Estimated by a model fitted to DFT

At the ML-HSE06 level, a nearest-neighbor B_Hf–Be_Hf pair in monoclinic HfO2 (No. 14) (remark: shallow levels aren't counted) shows a (+/0) charge transition level above the VBM of 0.72 eV.
At the surrogate HSE06 level, a nearest-neighbor Al_Si–F_C pair in 4H-SiC (No. 186) shows a pairing energy (> 0 is attractive) for Al_Si (q = -1) + F_C (q = +3) -> (Al_Si–F_C) (q = +2) of 2.29 eV.
According to estimated HSE06, Br on O's site next to a vacancy of O in theta-Al2O3 (C2/m) has a pairing energy (> 0 is attractive) for neutral defects of 1.24 eV.
At the surrogate HSE06 level, Cl on O's site next to Sb on Zr's site in monoclinic ZrO2 (P21/c) (remark: shallow levels aren't counted) shows a (2+/0) charge transition level above the VBM of 3.34 eV.
According to ML-estimated HSE06, a nearest-neighbor Si_Ga–Fe_i pair in InGaZnO4 (No. 10) (ordered alloy structure) has a pairing energy (> 0 is attractive) for neutral defects of 0.12 eV.
According to surrogate HSE06, a nearest-neighbor Al_Ga–Te_As pair in GaAs has a pairing energy (> 0 is attractive) for neutral defects of -0.01 eV.
At the ML-estimated HSE06 level, F on Se's site next to F on Se's site in 2H-WSe2 (P63/mmc) shows a pairing energy (> 0 is attractive) for E_F = E_v + E_g/2 of 0.75 eV.
According to ML-estimated HSE06, As on N's site next to Ta on Ga's site in wurtzite GaN (P63mc) has a pairing energy (> 0 is attractive) for E_F = E_v + E_g/2 of 0.13 eV.
At the ML-predicted HSE06 level, W migration by the interstitial mechanism in In2O3 (Ia-3) (bixbyite, charge +3) shows a migration barrier of 1.88 eV.
According to estimated HSE06, a nearest-neighbor Ag_Hf–Sr_Hf pair in HfZrO4 (No. 7) (ordered alloy structure) has a pairing energy (> 0 is attractive) for neutral defects of 1 eV.
According to ML-estimated HSE06, a nearest-neighbor Hf_Si–Zn_Si pair in quartz (SiO2) (No. 154) (remark: shallow levels aren't counted) has a (−/2−) charge transition level above the VBM of 3.13 eV.
At the ML-estimated HSE06 level, a nearest-neighbor As_La–Cu_i pair in hexagonal La2O3 shows a pairing energy (> 0 is attractive) for As_La (q = +2) + Cu_i (q = +1) -> (As_La–Cu_i) (q = +3) of 0.56 eV.
According to estimated HSE06, a nearest-neighbor C_O–Nb_Hf pair in HfSiO4 (No. 141) (remark: shallow levels aren't counted) has a (5+/3+) charge transition level above the VBM of 1.73 eV.
According to ML-predicted HSE06, a nearest-neighbor Ca_Mo–Mn_Mo pair in 2H-MoS2 (No. 194) has a pairing energy (> 0 is attractive) for Ca_Mo (q = -1) + Mn_Mo (q = +1) -> (Ca_Mo–Mn_Mo) (q = 0) of 0.82 eV.
According to ML-estimated r²SCAN, diffusion of C-site Ba via C vacancies in rock-salt TaC (No. 225) has a migration barrier of 5.56 eV.
According to ML-estimated HSE06, F on O's site next to interstitial Fe in rutile GeO2 (P42/mnm) has a pairing energy (> 0 is attractive) for F_O (q = +1) + Fe_i (q = +3) -> (F_O–Fe_i) (q = +4) of -1.14 eV.